# Learned estimates of DFT results (not calculations)

Crystal  Space group  Method  Bulk modulus [GPa]
hexagonal YSr₄Nb₅Sn  P-6m2  ML-r2SCAN meta-GGA  46
orthorhombic Cu₅Sn₂  Cmcm  ML-r2SCAN meta-GGA  111
tetragonal Hf₄ZrP₄  I4/m  ML-r2SCAN meta-GGA  139
orthorhombic Fr₂Gd₄AlF₁₇  Cmmm  ML-r2SCAN meta-GGA  64
hexagonal AuPtZn₄Si₂  P-6m2  ML-r2SCAN meta-GGA  125
CrCo2Au  P4/mmm  ML-r2SCAN meta-GGA  134
orthorhombic Eu₅(CO₃)₃Cl  C222₁  ML-r2SCAN meta-GGA  72
monoclinic chromium diarsenide  C2/m  ML-r2SCAN meta-GGA  84
Ti2Ni3Co  R-3m  ML-r2SCAN meta-GGA  187
Sc2MgS4  Pnma  ML-r2SCAN meta-GGA  72
tetragonal TaPd₄Rh₄  I4/mmm  ML-r2SCAN meta-GGA  232
rhombohedral CaAgLiS₂  R-3  ML-r2SCAN meta-GGA  58
tetragonal MnZn₂  I4/mmm  ML-r2SCAN meta-GGA  86
orthorhombic SrFe₄As₃  Pnma  ML-r2SCAN meta-GGA  64
CaMg6Zr  P4/mmm  ML-r2SCAN meta-GGA  42
rhombohedral Cs₄RbLiGa₂F₁₂  R-3m  ML-r2SCAN meta-GGA  32
rhombohedral Pd₂YGe₄  R-3m  ML-r2SCAN meta-GGA  100
monoclinic Ba₄GeSe₂Te  P2/m  ML-r2SCAN meta-GGA  35
La3CrN5  I4/mcm  ML-r2SCAN meta-GGA  137
tetragonal MnHf₃Si₈  P4/mmm  ML-r2SCAN meta-GGA  139
As2TiSn  P4/mmm  ML-r2SCAN meta-GGA  92
triclinic Sr₄BeSn₃O₁₁  P-1  ML-r2SCAN meta-GGA  144
Sr2Ca3  R-3  ML-r2SCAN meta-GGA  13
orthorhombic Fe₃Se  Pmmn  ML-r2SCAN meta-GGA  53
tetragonal PdScAlTe₅  P4/nmm  ML-r2SCAN+rVV10  45
triclinic Na₃BaSi₃O₉H  P-1  ML-r2SCAN meta-GGA  58
orthorhombic SrInSbO  Pnn2  ML-r2SCAN+rVV10  41
orthorhombic CH₃NaN₂O  Pbca  ML-r2SCAN+rVV10  26
tetragonal CuMg₅Ni₂Te₈  P4/mmm  ML-r2SCAN+U  58
Ba3Zn2Ge2  C2/m  ML-r2SCAN meta-GGA  30
monoclinic AgTiWO₆  C2/c  ML-r2SCAN meta-GGA  100
tetragonal HfTi₄P₄  I4/m  ML-r2SCAN meta-GGA  134